Estimates for ideal, clean interfaces

Pnma SrH2(100) on R3m InSe(0001) | ML-predicted r²SCAN+rVV10 | work of separation per unit area: 0.37 J/m²
Fm-3m Co2MnSn(100) on Pm-3m FeRh(110) | ML-predicted r²SCAN+rVV10 | work of separation per unit area: 4.06 J/m²
Mg(0001) coating on rutile-type TiO2(110) | ML-predicted r²SCAN+rVV10 (remark: this method failed a lab check: a work of adhesion's change between two substrates) | interface separation energy: 1.83 J/m²
MgSe(100) (Fm-3m)/SnTe(100) (Fm-3m) stack | ML-predicted r²SCAN+rVV10 | work of separation per unit area: 0.34 J/m²
RuSb2(101) (Pnnm)/BaBr2(100) (Pnma) stack | ML-predicted r²SCAN+rVV10 | work of separation per unit area: 0.56 J/m²
CdZnTe2(100) (P-4m2) [zincblende (110)]/MgPSe3(0001) (R-3) stack | ML-predicted r²SCAN+rVV10 | work of separation per unit area: 0.19 J/m²
CuAl2(110) (I4/mcm)/Li2O(111) (Fm-3m) stack | ML-predicted r²SCAN+rVV10 (remark: this method failed a lab check: work of separation) | work of separation per unit area: 0.9 J/m²
GaSb(100) (F-43m)/BaSnO3(100) (Pm-3m) stack | ML-predicted r²SCAN+rVV10 | work of separation per unit area: 1.55 J/m²
CaS(100) (Fm-3m)/AgScSe2(10-10) (P-3m1) stack | ML-predicted r²SCAN+rVV10 | work of separation per unit area: 0.53 J/m²
BaMoO3(110) (Pm-3m)/Fe3O4(100) (Fd-3m) stack | ML-predicted r²SCAN+rVV10 | work of separation per unit area: 1.72 J/m²
InBi(001) (P4/nmm)/SrTiO3(100) (Pm-3m) stack | ML-predicted r²SCAN+rVV10 (remark: this method failed a lab check: work of separation) | work of separation per unit area: 0.49 J/m²
Im-3m Mo(110) on Cmce BaSiN2(010) | ML-predicted r²SCAN+rVV10 (remark: this method failed a lab check: work of separation) | work of separation per unit area: 0.67 J/m²
Zr3AlN(021) (Cmcm)/Mo3Si(100) (Pm-3n) stack | ML-predicted r²SCAN+rVV10 | work of separation per unit area: 3.97 J/m²
ZrGe(001) (Pnma)/Al(110) (Fm-3m) stack | ML-predicted r²SCAN+rVV10 | work of separation per unit area: 1.91 J/m²
Pm-3m TmAu(111) on P21/m TiS3(001) | ML-predicted r²SCAN+rVV10 (remark: this method failed a lab check: work of separation) | work of separation per unit area: 2.62 J/m²
ScNi2(110) (Fd-3m)/Li3Sb(110) (Fm-3m) stack | ML-predicted r²SCAN+rVV10 (remark: this method failed a lab check: work of separation) | work of separation per unit area: 2.19 J/m²
Cu(110) (Fm-3m)/TiTc(100) (Pm-3m) stack | ML-predicted r²SCAN+rVV10 | work of separation per unit area: 3.81 J/m²
MoTe2(001) (P21/m)/LaBi(100) (Fm-3m) stack | ML-predicted r²SCAN+rVV10 | work of separation per unit area: 0.53 J/m²
I222 Ag2BaSnS4(001) on P4/mmm K2PdCl4(001) | ML-predicted r²SCAN+rVV10 | work of separation per unit area: 0.32 J/m²
SrCO3(001) (Pnma)/Rb2Te(111) (Fm-3m) stack | ML-predicted r²SCAN+rVV10 | work of separation per unit area: 0.61 J/m²
Ac(110) (Fm-3m)/Zr3AlN(010) (Cmcm) stack | ML-predicted r²SCAN+rVV10 | work of separation per unit area: 2.1 J/m²
NiSi2(110) (Fm-3m)/CaTiO3(010) (Pnma) stack | ML-predicted r²SCAN+rVV10 (remark: this method failed a lab check: work of separation) | work of separation per unit area: 0.97 J/m²
TaN(100) (Fm-3m)/RuAl(100) (Pm-3m) stack | ML-predicted r²SCAN+rVV10 | work of separation per unit area: 5.59 J/m²
BaMg2Bi2(0001) (P-3m1)/SrMg2Sb2(0001) (P-3m1) stack | ML-predicted r²SCAN+rVV10 | work of separation per unit area: 1.32 J/m²
Fm-3m PtSn2(111) on Im-3m W(110) | ML-predicted r²SCAN+rVV10 | work of separation per unit area: 2.47 J/m²
IrO2(101) (P42/mnm)/Li3Sb(111) (Fm-3m) stack | ML-predicted r²SCAN+rVV10 (remark: this method failed a lab check: work of separation) | work of separation per unit area: 1.81 J/m²
Cu3Al(100) (Pmmn)/RuAl2(001) (Fddd) stack | ML-predicted r²SCAN+rVV10 (remark: this method failed a lab check: work of separation) | work of separation per unit area: 3.65 J/m²
Fm-3m Th(100) on Cmcm NbB(010) | ML-predicted r²SCAN+rVV10 | work of separation per unit area: 3.4 J/m²
SmRh(110) (Pm-3m)/Ta2Ni(211) (I4/mcm) stack | ML-predicted r²SCAN+rVV10 | work of separation per unit area: 3.74 J/m²
Ge(100) (Fd-3m)/Sr2ZnN2(110) (I4/mmm) stack | ML-predicted r²SCAN+rVV10 | work of separation per unit area: 1.3 J/m²
Cmc21 K2Se3(010) on Fm-3m Ar(100) | ML-predicted r²SCAN+rVV10 | work of separation per unit area: 0.1 J/m²
MgTe2(100) (Pa-3)/SrZrN2(10-14) (R-3m) stack | ML-predicted r²SCAN+rVV10 | work of separation per unit area: 0.71 J/m²